formula & theory & remark & hole barrier from the first layer into the second [eV] \\
\hline
Ge/AlP heterojunction, pseudomorphic on GaAs(001) & ML-HSE06 + spin-orbit coupling & this method failed a lab check & 1.5 \\
In₀.₁₈₇₅Al₀.₁₂₅Ga₀.₆₈₇₅As/AlGaAs (Al fraction 0.25) heterojunction, pseudomorphic on Ge(001) & ML-HSE06 + spin-orbit coupling & this method failed a lab check & 0.1 \\
Al0.5625Ga0.4375As0.4375P0.5625/AlAs0.625P0.375 on GaAs(001) & ML-HSE06 + spin-orbit coupling & this method failed a lab check & 0.2 \\
In0.625Al0.25Ga0.125As/In0.125Ga0.875As0.625Sb0.375 on InP(110) & ML-HSE06 + spin-orbit coupling & this method failed a lab check & -0.4 \\
HgZnSe (Hg fraction 0.6875)/AlGaSb (Al fraction 0.8125) heterojunction, pseudomorphic on GaSb(001) & ML-HSE06 + spin-orbit coupling & this method failed a lab check & -0.5 \\
In0.1875Ga0.8125As/In0.9375Ga0.0625As on In0.4375Ga0.5625As(001) & ML-HSE06 + spin-orbit coupling & this method failed a lab check & -0.1 \\
In₀.₂₅Al₀.₃₇₅Ga₀.₃₇₅As/GaAs heterojunction, pseudomorphic on GaAs(001) & ML-HSE06 + spin-orbit coupling & this method failed a lab check & -0.1 \\
GaP/Al₀.₅Ga₀.₅As₀.₀₆₂₅P₀.₉₃₇₅ heterojunction, pseudomorphic on AlP(110) & ML-HSE06 + spin-orbit coupling & this method failed a lab check & 0.3 \\
CdSSe (Se fraction 0.4375)/InP heterojunction, pseudomorphic on InP(001) & ML-HSE06 + spin-orbit coupling & this method failed a lab check & -0.6 \\
Al0.0625Ga0.9375P/Al0.375Ga0.625As on GaAs(001) & ML-HSE06 + spin-orbit coupling & this method failed a lab check & -0.1 \\
Al0.3125Ga0.6875P/AlP on Al0.5625Ga0.4375P(001) & ML-HSE06 + spin-orbit coupling & this method failed a lab check & 0.4 \\
InAsP (P fraction 0.375)/Al₀.₅₆₂₅Ga₀.₄₃₇₅As₀.₆₂₅P₀.₃₇₅ heterojunction, pseudomorphic on Ge(110) & ML-HSE06 + spin-orbit coupling & this method failed a lab check & 0.6 \\
In0.6875Ga0.3125As/In0.625Al0.3125Ga0.0625As on GaP0.25Sb0.75(001) & ML-HSE06 + spin-orbit coupling & this method failed a lab check & 0.2 \\
In₀.₃₁₂₅Al₀.₆₈₇₅As₀.₈₇₅Sb₀.₁₂₅/AlAsP (P fraction 0.25) heterojunction, pseudomorphic on Al₀.₁₈₇₅Ga₀.₈₁₂₅As(001) & ML-HSE06 + spin-orbit coupling & this method failed a lab check & 0.7 \\
GaSb/InAlSb (In fraction 0.25) heterojunction, pseudomorphic on InP(001) & ML-HSE06 + spin-orbit coupling & this method failed a lab check & 0.3 \\
Si/SiGe (Ge fraction 0.21875) heterojunction, pseudomorphic on Si₀.₅Ge₀.₅(001) & ML-HSE06 + spin-orbit coupling & this method failed a lab check & -0.1 \\
InP/Al0.25Ga0.75As on GaSb(001) & ML-HSE06 + spin-orbit coupling & this method failed a lab check & -0.4 \\
In0.5Ga0.5P/Zn0.625Cd0.375S0.5625Se0.4375 on GaAs(001) & ML-HSE06 + spin-orbit coupling & this method failed a lab check & 0.6 \\
GeSn (Sn fraction 0.125)/ZnS₀.₅Se₀.₂₅Te₀.₂₅ heterojunction, pseudomorphic on Ge(110) & ML-HSE06 + spin-orbit coupling & this method failed a lab check & 1.6 \\
In₀.₃₇₅Ga₀.₆₂₅As₀.₅₆₂₅P₀.₄₃₇₅/AlGaP (Al fraction 0.5) heterojunction, pseudomorphic on GaAs(110) & ML-HSE06 + spin-orbit coupling & this method failed a lab check & 0.5 \\
GeSn (Sn fraction 0.09375)/Si₀.₄₃₇₅Ge₀.₅₃₁₂₅Sn₀.₀₃₁₂₅ heterojunction, pseudomorphic on Ge(110) & ML-HSE06 + spin-orbit coupling & this method failed a lab check & 0.5 \\
AlSb/Al₀.₈₁₂₅Ga₀.₁₈₇₅As₀.₁₂₅P₀.₈₇₅ heterojunction, pseudomorphic on InP(001) & ML-HSE06 + spin-orbit coupling & this method failed a lab check & 0.9 \\
AlGaAs (Al fraction 0.75)/Ge heterojunction, pseudomorphic on GaAs(001) & ML-HSE06 + spin-orbit coupling & this method failed a lab check & -1.1 \\
Al₀.₀₆₂₅Ga₀.₉₃₇₅As₀.₁₂₅Sb₀.₈₇₅/InAs heterojunction, pseudomorphic on GaAs(001) & ML-HSE06 + spin-orbit coupling & this method failed a lab check & 0.7 \\
ZnSTe (Te fraction 0.625)/GaSb heterojunction, pseudomorphic on InP(001) & ML-HSE06 + spin-orbit coupling & this method failed a lab check & -1.2 \\
SiGe (Ge fraction 0.9375)/SiGe (Ge fraction 0.8125) heterojunction, pseudomorphic on Si₀.₇₅Ge₀.₂₅(001) & ML-HSE06 + spin-orbit coupling & this method failed a lab check & 0.1 \\
Hg0.375Cd0.25Mg0.375S/In0.3125Al0.6875As0.625Sb0.375 on InP(001) & ML-HSE06 + spin-orbit coupling & this method failed a lab check & -1.5 \\
ZnCdSe (Zn fraction 0.125)/MgSeTe (Te fraction 0.5) heterojunction, pseudomorphic on InP(001) & ML-HSE06 + spin-orbit coupling & this method failed a lab check & -0.1 \\
InP/GaAsP (P fraction 0.1875) heterojunction, pseudomorphic on GaAs(001) & ML-HSE06 + spin-orbit coupling & this method failed a lab check & -0.2 \\
InGaAs (In fraction 0.6875)/In₀.₀₆₂₅Al₀.₆₈₇₅Ga₀.₂₅Sb heterojunction, pseudomorphic on GaAs₀.₇₅P₀.₂₅(001) & ML-HSE06 + spin-orbit coupling & this method failed a lab check & -0.7 \\
Al₀.₁₂₅Ga₀.₈₇₅As₀.₁₈₇₅Sb₀.₈₁₂₅/AlSb heterojunction, pseudomorphic on InP(110) & ML-HSE06 + spin-orbit coupling & this method failed a lab check & 0.2 \\
AlAsSb (Sb fraction 0.6875)/AlGaSb (Al fraction 0.6875) heterojunction, pseudomorphic on GaSb(001) & ML-HSE06 + spin-orbit coupling & this method failed a lab check & -0.3 \\